Cu2In2Te3S (space group C2, no. 5), Mg substituting for Cu by ML-HSE06 hybrid DFT (remark: further charges may be stable) -> transition level ε(+/0) measured from the VBM 0.99 eV